Estimates for ideal, clean interfaces

| Formula | Functional | Work of separation per unit area [J/m²] |
|---|---|---|
| P-62m Pd2Si(0001) on P6222 TaGe2(0001) | estimated r²SCAN+rVV10 | 2.9 |